Machine-learning estimates for possibly hypothetical materials (not first-principles results).

With ML-r2SCAN meta-GGA, we obtain for Sc3AuC in Pm-3m an interband ε_2 at 1 eV of 13.7.
Calculations on SrLi6Bi2C2 in C2/m with ML-r2SCAN meta-GGA yield an interband ε_2 at 1 eV of 7.2.
With ML-r2SCAN meta-GGA, we obtain for BaAuSi in P2_13 an interband ε_2 at 1 eV of 19.9.
Calculations on Zr12TaZn2Pd4 in Ibam with ML-r2SCAN meta-GGA yield an interband ε_2 at 1 eV of 50.7.